{"formula": "P6/mmm LaCu2(0001) covered by Fm-3m NaF(100)", "xc": "ML-r2SCAN+rVV10", "remark": "this method failed a lab check", "interface separation energy [J/m^2]": 0.52}
{"formula": "F-43m InP(110) covered by Pm-3m LuPd(110)", "xc": "ML-r2SCAN+rVV10", "remark": "this method failed a lab check", "interface separation energy [J/m^2]": 1.86}